{"compound": "monoclinic Hf2ZrAu6", "space_group": "C2/m, no. 12", "method": "ML-r²SCAN", "unscreened plasma frequency [eV]": 3.22}
{"compound": "orthorhombic BeCN2 (001) surface", "space_group": "Cmc21, no. 36", "method": "ML-r²SCAN", "γ_surf [J m⁻²]": 0.60}